Estimates, from a fitted model

Columns: ML-estimated bulk modulus [GPa]; ML-estimated thermal conductivity [W m⁻¹ K⁻¹]; ML-estimated Debye temperature θ_D [kelvin]; ML-estimated heat of formation [eV/atom]
Cr$_{9}$Ni$_{6}$Cl$_{5}$ is 80 3.3 320 -0.47
TbCuH$_{3}$SeO$_{7}$ is 57 1.8 350 -1.58
YbH$_{1.92}$F$_{0.08}$ is 51 6.8 320 -0.81
Ni$_{0.06}$Ti$_{0.94}$B$_{1.97}$ is 244 78 1100 -1.04
Ga5Si2S2 (Cmce) is 60 4.3 330 -0.38
NiOs (Fm$\bar{3}$m) is 293 63 400 0.09
NaLaBeSbP is 53 2.1 290 -0.83
HfGe$_{0.98}$Si$_{0.02}$O$_{4}$ is 248 6.7 540 -2.95
Pd$_{2}$SO$_{4}$ is 41.2 5.1 250 -0.98
CePbGe is 61 9 200 -0.63
FeLaTe$_{3}$ is 50 0.9 190 -0.96
LiAu2 is 100 74 180 -0.37
Cs0.83Cr0.4Fe1.32Se2 is 23.5 1.1 170 -0.78
Rb5ScV2Bi4O15 is 40.5 0.8 240 -2.08
MgCuSb$_{2}$ is 57 22 240 -0.23
O$_{0.08}$Te$_{0.92}$ (P3$_{1}$21) is 20.5 1.3 150 -0.10